At the ML-r2SCAN with HSE06 band edges level, MoB on 4H-SiC(000-1) (remark: this method failed a lab check) shows an n-type barrier height of 1.2 eV.